Estimates for ideal, clean interfaces

Ru(10$\bar{1}$0) (P6$_3$/mmc) on an AgCl(100) (Fm$\bar{3}$m) substrate | surrogate r2SCAN+rVV10 (remark: this method failed a lab check: work of separation) | work of separation (WoS) 1.64 J m⁻²
Ta$_2$Ni(110) (I4/mcm) on a TiS$_3$(001) (P2$_1$/m) substrate | surrogate r2SCAN+rVV10 (remark: this method failed a lab check: work of separation) | work of separation (WoS) 3.66 J m⁻²
Ce(001) in contact with FeB-structured TiSi(210) | surrogate r2SCAN+rVV10 (remark: this method has passed no lab check, and failed one on pairs that react) | interfacial cleavage energy 2.37 J m⁻²
Ti(0001) in contact with orthorhombic perovskite-structured NaTaO$_3$(001) | surrogate r2SCAN+rVV10 (remark: this method failed a lab check: a work of adhesion's change between two substrates) | interfacial cleavage energy 2.64 J m⁻²
Pnma Cr3C(011) on Fm-3m Au(111) | surrogate r2SCAN+rVV10 | work of separation (WoS) 3.49 J m⁻²
MoN(10$\bar{1}$0) (P6$_3$mc) on a ZrO$_2$(100) (Pca2$_1$) substrate | surrogate r2SCAN+rVV10 (remark: this method failed a lab check: work of separation) | work of separation (WoS) 1.85 J m⁻²
Cr$_3$C$_2$(100) (Pnma) on a Sr$_2$Ta$_2$O$_7$(010) (Cmcm) substrate | surrogate r2SCAN+rVV10 (remark: this method failed a lab check: work of separation) | work of separation (WoS) 1.94 J m⁻²
ErMg(110) (Pm$\bar{3}$m) on a BaWO$_4$(112) (I4$_1$/a) substrate | surrogate r2SCAN+rVV10 (remark: this method failed a lab check: work of separation) | work of separation (WoS) 1.39 J m⁻²
P63/mmc CaIn2P2(0001) on Fm-3m Rb2Te(111) | surrogate r2SCAN+rVV10 | work of separation (WoS) 0.56 J m⁻²
V$_3$Si(100) (Pm$\bar{3}$n) on a PrOCl(001) (P4/nmm) substrate | surrogate r2SCAN+rVV10 (remark: this method failed a lab check: work of separation) | work of separation (WoS) 0.65 J m⁻²
LuMg(100) (Pm$\bar{3}$m) on a BaI$_2$(001) (Pnma) substrate | surrogate r2SCAN+rVV10 (remark: this method failed a lab check: work of separation) | work of separation (WoS) 0.68 J m⁻²
Zr$_2$Se(010) (Pnnm) on a PbSe(111) (Fm$\bar{3}$m) substrate | surrogate r2SCAN+rVV10 (remark: this method failed a lab check: work of separation) | work of separation (WoS) 1.61 J m⁻²
BaAg$_2$(011) (Imma) on a BaHBr(001) (P4/nmm) substrate | surrogate r2SCAN+rVV10 (remark: this method failed a lab check: work of separation) | work of separation (WoS) 0.33 J m⁻²
P-3m1 Nd2O2S(0001) on 4H SiC(10-10) | surrogate r2SCAN+rVV10 | work of separation (WoS) 1.94 J m⁻²
P63/mmc Zn(10-10) on P2/c InTaO4(010) | surrogate r2SCAN+rVV10 (remark: this method failed a lab check: work of separation) | work of separation (WoS) 1.03 J m⁻²
P63mc CdS(10-10) on Pa-3 RuS2(100) | surrogate r2SCAN+rVV10 | work of separation (WoS) 0.76 J m⁻²
Fm-3m Cu(111) on R-3c TeO3(0001) | surrogate r2SCAN+rVV10 (remark: this method failed a lab check: work of separation) | work of separation (WoS) 2.91 J m⁻²
Pm-3m ScAl3(100) on Fm-3m NbN(100) | surrogate r2SCAN+rVV10 | work of separation (WoS) 1.97 J m⁻²
ZrRu(110) (Pm$\bar{3}$m) on a BaMoO$_4$(101) (I4$_1$/a) substrate | surrogate r2SCAN+rVV10 (remark: this method failed a lab check: work of separation) | work of separation (WoS) 1.1 J m⁻²
Nb$_4$O$_5$(100) (P4$_2$/nmc) on an AgAlTe$_2$(101) (I$\bar{4}$2d) substrate | surrogate r2SCAN+rVV10 (remark: this method failed a lab check: work of separation) | work of separation (WoS) 1.69 J m⁻²
Sb(0001) in contact with Ti-ended orthorhombic perovskite-structured CaTiO$_3$(010) | surrogate r2SCAN+rVV10 (remark: this method failed a lab check: a work of adhesion's change between two substrates) | interfacial cleavage energy 0.36 J m⁻²
MgSiN$_2$(100) (Pna2$_1$) on a Ba$_2$ZrS$_4$(001) (I4/mmm) substrate | surrogate r2SCAN+rVV10 | work of separation (WoS) 1.35 J m⁻²
Mg(10$\bar{1}$1) (P6$_3$/mmc) on a KYS$_2$(10$\bar{1}$4) (R$\bar{3}$m) substrate | surrogate r2SCAN+rVV10 (remark: this method failed a lab check: work of separation) | work of separation (WoS) 0.51 J m⁻²
Pm-3m MgAg(111) on I4/mmm OsAl2(101) | surrogate r2SCAN+rVV10 (remark: this method failed a lab check: work of separation) | work of separation (WoS) 2.56 J m⁻²
Cu$_2$SnTe$_3$(101) (Imm2) on a Ni(100) (Fm$\bar{3}$m) substrate | surrogate r2SCAN+rVV10 | work of separation (WoS) 2.43 J m⁻²
RuAl(110) in contact with calcite-structured CaCO$_3$(10$\bar{1}$4) | surrogate r2SCAN+rVV10 (remark: this method failed a lab check: a work of adhesion's change between two substrates) | interfacial cleavage energy 0.7 J m⁻²
YGa$_2$(0001) (P6/mmm) on a Cd(0001) (P6$_3$/mmc) substrate | surrogate r2SCAN+rVV10 | work of separation (WoS) 1.92 J m⁻²
Bi(01$\bar{1}$2) (R$\bar{3}$m) on a Cu(111) (Fm$\bar{3}$m) substrate | surrogate r2SCAN+rVV10 | work of separation (WoS) 1.79 J m⁻²
SmRh(100) (Pm$\bar{3}$m) on a ScAl$_3$(111) (Pm$\bar{3}$m) substrate | surrogate r2SCAN+rVV10 | work of separation (WoS) 3.79 J m⁻²
MoB$_2$(01$\bar{1}$2) (R$\bar{3}$m) on a TlAgTe(101) (Pnma) substrate | surrogate r2SCAN+rVV10 (remark: this method failed a lab check: work of separation) | work of separation (WoS) 1.39 J m⁻²
ScNi$_2$(111) (Fd$\bar{3}$m) on a SrNbO$_3$(010) (Pnma) substrate | surrogate r2SCAN+rVV10 | work of separation (WoS) 2.69 J m⁻²
Pd$_4$S(100) (P$\bar{4}$2$_1$c) on a NbIr(101) (P4/mmm) substrate | surrogate r2SCAN+rVV10 | work of separation (WoS) 4.34 J m⁻²